Machine-learning estimates for known or invented materials (not calculations).

ML-r²SCAN with hybrid band edges run on a-Nb₀.₆Ga₀.₄O₂.₁ deposited on Si (remark: a learned potential made the glass; this method failed a lab check) finished: conduction band offset (insulator relative to the semiconductor) = 0.4 eV
ML-r²SCAN with hybrid band edges run on a-Si₀.₆Mg₀.₄O₁.₁₆N₀.₂₉ deposited on single-layer WS₂ (remark: a learned potential made the glass; this method failed a lab check) finished: conduction band offset (insulator relative to the semiconductor) = 2.4 eV
ML-r²SCAN with hybrid band edges run on a-Al₀.₉In₀.₁O₁.₅ deposited on GaN (remark: a learned potential made the glass; this method failed a lab check) finished: conduction band offset (insulator relative to the semiconductor) = 1.4 eV
ML-r²SCAN with hybrid band edges run on a-Si₀.₈Al₀.₂O₁.₆₃N₀.₁₈ deposited on GaN (remark: a learned potential made the glass; this method failed a lab check) finished: conduction band offset (insulator relative to the semiconductor) = 3.8 eV
ML-r²SCAN with hybrid band edges run on amorphous Ca2Sm2O5 on monolayer WS2 (remark: a learned potential made the glass; this method failed a lab check; 4f levels left out) finished: conduction band offset (insulator relative to the semiconductor) = 2.9 eV
ML-r²SCAN with hybrid band edges run on a-Ti₀.₆Hf₀.₄O₂ deposited on GaN (remark: a learned potential made the glass; this method failed a lab check) finished: conduction band offset (insulator relative to the semiconductor) = 0.9 eV
ML-r²SCAN with hybrid band edges run on a-Si₂Y₂O₇ deposited on Ge (remark: a learned potential made the glass; this method failed a lab check) finished: conduction band offset (insulator relative to the semiconductor) = 3.4 eV
ML-r²SCAN with hybrid band edges run on a-Hf₀.₆Sc₀.₄O₁.₃₁N₀.₃₃ deposited on Ge (remark: a learned potential made the glass; this method failed a lab check) finished: conduction band offset (insulator relative to the semiconductor) = 2.2 eV
ML-r²SCAN with hybrid band edges run on amorphous La0.6Al0.4O1.5 on Si3Ge (remark: a learned potential made the glass; this method failed a lab check) finished: conduction band offset (insulator relative to the semiconductor) = 2.2 eV
ML-r²SCAN with hybrid band edges run on a-Ga₀.₆Al₀.₄O₁.₈ deposited on 4H-SiC (remark: a learned potential made the glass; this method failed a lab check) finished: conduction band offset (insulator relative to the semiconductor) = -0.3 eV
ML-r²SCAN with hybrid band edges run on a-Pr₀.₇Nb₀.₃O₁.₈ deposited on GaN (remark: a learned potential made the glass; this method failed a lab check; 4f levels left out) finished: conduction band offset (insulator relative to the semiconductor) = 1.5 eV
ML-r²SCAN with hybrid band edges run on amorphous Al0.6Dy0.4O1.5 on Si (remark: a learned potential made the glass; this method failed a lab check; 4f levels left out) finished: conduction band offset (insulator relative to the semiconductor) = 1.7 eV
ML-r²SCAN with hybrid band edges run on a-Si₀.₈Ge₀.₂O₁.₂ deposited on GaN (remark: a learned potential made the glass; this method failed a lab check) finished: conduction band offset (insulator relative to the semiconductor) = 3.3 eV
ML-r²SCAN with hybrid band edges run on a-Y₀.₈Hf₀.₂O₁.₆ deposited on GaN (remark: a learned potential made the glass; this method failed a lab check) finished: conduction band offset (insulator relative to the semiconductor) = 1.5 eV
ML-r²SCAN with hybrid band edges run on amorphous La0.6Zr0.4O1.7 on GaN (remark: a learned potential made the glass; this method failed a lab check) finished: conduction band offset (insulator relative to the semiconductor) = 1.7 eV
ML-r²SCAN with hybrid band edges run on a-Sc₀.₇Zn₀.₃O₁.₃₅ deposited on Ga₂AsSb (remark: a learned potential made the glass; this method failed a lab check) finished: conduction band offset (insulator relative to the semiconductor) = 2.0 eV